A fitted model's guesses for real and hypothetical materials

[ML-DFT (r2SCAN)] Zr₂GaSi₂ (P4/mbm, No. 127): magnetization M = 0.00 μB per atom
[ML-r2SCAN+rVV10] ZrLa₂SbN (P4/mmm, No. 123): electrical resistivity times electron MFP = 16 ×10⁻¹⁶ Ω m²
[ML-DFT (r2SCAN)] YTlGa₄ (P4/mmm, No. 123): Fermi-level density of states = 0.36 per eV per atom
[ML-DFT (r2SCAN)] NbNiH₃ (P2₁/m, No. 11): volume-normalised absorption cross-section of a small spherical particle in water over 400–700 nm = 15 μm²/μm³
[ML-r2SCAN+SOC] KY₃Rh₂S₂O₁₄ (Cc, No. 9): valence-band spin-splitting constant = 0.075 eV Å
[ML-DFT (r2SCAN)] ordered Ta₀.₅Nb₀.₅Al₀.₅Ga₀.₅O₄ (P1̄, No. 2): m_e* (DOS) = 4 mₑ
[ML-r2SCAN+rVV10] Sc4Bi2Te3S6 (R3m): C33 = 42 GPa
[ML-DFT (r2SCAN)] LaCo₂Ga₂ (C2/m, No. 12): ħω_p,min = 2.0 eV
[ML-DFT (r2SCAN)] SmIr2 (P63/mmc): C12 = 165 GPa
[ML-r2SCAN+U] Sn₆ZnO₈ (Pa3̄, No. 205): predicted change in band gap per unit volumetric strain = 2.7 eV
[ML-DFT (r2SCAN)] Ti₂SbS (R3̄m, No. 166): wavelength at the reflectance minimum = 464 nm
[ML-r2SCAN shifted to the HSE06 gap] ZnAlTiS₄ (Imma, No. 74): direct absorption edge (α = 1 μm⁻¹) = 1.6 eV
[ML-r2SCAN shifted to the HSE06 gap] Fe(Br2H4)(AsO4) (Pccn): ideal PCE at 0.5 μm absorber thickness (direct transitions only) = 4 %
[ML-DFT (r2SCAN)] Sc₂NbNiY (P4/mmm, No. 123): magnon energy bandwidth = 166 meV
[ML-DFT (r2SCAN)] NiPd₈Ag₂ (C2/m, No. 12): predicted electronic band gap E_g with SOC included = 0.0 eV
[ML-DFT (r2SCAN)] Mn2ZrGeTe2S2 (Fmm2): C11 = 90 GPa